Sn3Ti2Si (space group Pmma)
functional: ML-r2SCAN
average linear thermal expansivity at T = 300 K: 13 10⁻⁶/K

Ga3Fe2 (space group P4132)
functional: ML-r2SCAN
average linear thermal expansivity at T = 300 K: 17 10⁻⁶/K

MoWV14 (space group Cmm2)
functional: ML-r2SCAN, quasi-harmonic to first order
mean linear thermal expansion coefficient at 300 K from r2SCAN: 8 10⁻⁶/K

PtCr4Ti3N5 (space group Amm2)
functional: ML-r2SCAN
average linear thermal expansivity at T = 300 K: 8 10⁻⁶/K

C8H16MnN6O8 (space group Cmc21)
functional: ML-r2SCAN
average linear thermal expansivity at T = 300 K: 17 10⁻⁶/K

Sn8Zn8Ba3N4 (space group C2/m)
functional: ML-r2SCAN
average linear thermal expansivity at T = 300 K: 14 10⁻⁶/K

C12H17NS (space group P21)
functional: ML-r2SCAN
average linear thermal expansivity at T = 300 K: 26 10⁻⁶/K

Ga2BP3 (space group F-43m)
functional: ML-r2SCAN, quasi-harmonic to first order
mean linear thermal expansion coefficient at 300 K from r2SCAN: 5 10⁻⁶/K